Surrogate-model predictions for real and hypothetical materials.

ML-r2SCAN+rVV10 gives C<sub>22</sub>H<sub>20</sub>Na<sub>2</sub>F<sub>6</sub>Zr<sub>4</sub>O<sub>6</sub>Te<sub>2</sub> [P-1] a shear modulus G of 8 GPa.

ML-DFT-r2SCAN predicts that Nd10Mg4Ta3Nb6Pt9 [I-42d] has a shear modulus G of 40 GPa.

ML-DFT-r2SCAN gives Co<sub>4</sub>B<sub>2</sub>H [I-42m] a shear modulus G of 121 GPa.

ML-DFT-PBEsol predicts that BaW<sub>2</sub>MoN<sub>6</sub> [R3m] has a shear modulus G of 69 GPa.